1. LaAlO$_{3}$ (11-20) (R-3c)/BaSnO$_{3}$ (110) (Pm-3m) junction: ML-r2SCAN+rVV10 (remark: this method failed a lab check) work of separation 3.20 J/m²
2. TiN (100) (Fm-3m)/Nd$_{2}$SiO$_{5}$ (010) (P2$_{1}$/c) junction: ML-r2SCAN+rVV10 (remark: this method failed a lab check) work of separation 0.96 J/m²
3. R-3m RbPrSe2(10-14) on Fm-3m TiC(100): ML-r2SCAN+rVV10 (remark: this method failed a lab check) work of separation 0.66 J/m²
4. NaF (100) (Fm-3m)/AlGaN$_{2}$ (010) (Pmc2$_{1}$) [wurtzite (10-10)] junction: ML-r2SCAN+rVV10 (remark: this method failed a lab check) work of separation 0.72 J/m²
5. WSi$_{2}$ (110) (I4/mmm)/Bi$_{2}$S$_{3}$ (100) (Pnma) junction: ML-r2SCAN+rVV10 (remark: this method failed a lab check) work of separation 1.13 J/m²
6. LaRh$_{2}$ (110) (Fd-3m)/PbSe (100) (Fm-3m) junction: ML-r2SCAN+rVV10 (remark: this method failed a lab check) work of separation 1.88 J/m²
7. BaSe (100) (Fm-3m)/As$_{2}$Se$_{3}$ (010) (P2$_{1}$/c) junction: ML-r2SCAN+rVV10 (remark: this method failed a lab check) work of separation 0.36 J/m²
8. F-43m ErAuSn(110) on Pm-3m MgAg(110): ML-r2SCAN+rVV10 (remark: this method failed a lab check) work of separation 2.12 J/m²
9. LiF (100) (Fm-3m)/ZrSi$_{2}$ (010) (Cmcm) junction, fit 3: ML-r2SCAN+rVV10 (remark: this method failed a lab check) work of separation 0.84 J/m²
10. P-3m1 TiSe2(0001) on I41md NbP(001): ML-r2SCAN+rVV10 (remark: this method failed a lab check) work of separation 2.29 J/m²
11. V$_{5}$Si$_{3}$ (110) (I4/mcm)/RbH (100) (Fm-3m) junction: ML-r2SCAN+rVV10 (remark: this method failed a lab check) work of separation 1.02 J/m²
12. Dy$_{2}$O$_{3}$ (110) (Ia-3)/AlN (11-20) (P6$_{3}$mc) junction, fit 2: ML-r2SCAN+rVV10 (remark: this method failed a lab check) work of separation 1.85 J/m²
13. Ti$_{2}$GaN (0001) (P6$_{3}$/mmc)/PtSe$_{2}$ (0001) (P-3m1) junction: ML-r2SCAN+rVV10 (remark: this method failed a lab check) work of separation 2.75 J/m²
14. P42/mnm NiF2(101) on Pm-3m SrTiO3(100): ML-r2SCAN+rVV10 (remark: this method failed a lab check) work of separation 1.49 J/m²
15. Fd-3m LiGa(111) on Fd-3m MgCu2(110): ML-r2SCAN+rVV10 (remark: this method failed a lab check) work of separation 1.95 J/m²
16. Ag (111) (Fm-3m)/La$_{2}$BiO$_{2}$ (101) (I4/mmm) junction: ML-r2SCAN+rVV10 (remark: this method failed a lab check) work of separation 1.03 J/m²
17. Pd$_{4}$S (100) (P-42$_{1}$c)/Ba$_{2}$PCl (10-14) (R-3m) junction: ML-r2SCAN+rVV10 (remark: this method failed a lab check) work of separation 2.05 J/m²
18. CuAlO$_{2}$ (11-20) (P6$_{3}$/mmc)/MoSe$_{2}$ (0001) (P6$_{3}$/mmc) junction: ML-r2SCAN+rVV10 (remark: this method failed a lab check) work of separation 0.49 J/m²
19. YSi (010) (Cmcm)/La$_{2}$O$_{3}$ (0001) (P-3m1) junction, fit 3: ML-r2SCAN+rVV10 (remark: this method failed a lab check) work of separation 1.11 J/m²
20. Tl$_{2}$O (0001) (R-3m)/CrSb (0001) (P6$_{3}$/mmc) junction: ML-r2SCAN+rVV10 (remark: this method failed a lab check) work of separation 1.19 J/m²
21. RuO$_{2}$ (110) (P4$_{2}$/mnm)/MgTi$_{2}$O$_{5}$ (001) (Cmcm) junction: ML-r2SCAN+rVV10 (remark: this method failed a lab check) work of separation 1.19 J/m²
22. Hf$_{2}$Si (001) (I4/mcm)/La$_{3}$TaO$_{7}$ (001) (Cmcm) junction, fit 2: ML-r2SCAN+rVV10 (remark: this method failed a lab check) work of separation 2.21 J/m²
23. KBr (100) (Fm-3m)/UO$_{3}$ (100) (Pm-3m) junction: ML-r2SCAN+rVV10 (remark: this method failed a lab check) work of separation 0.39 J/m²
24. BaSrTi$_{2}$O$_{6}$ (100) (I4mm) [perovskite (110)]/WS$_{2}$ (0001) (P6$_{3}$/mmc) junction: ML-r2SCAN+rVV10 (remark: this method failed a lab check) work of separation 0.37 J/m²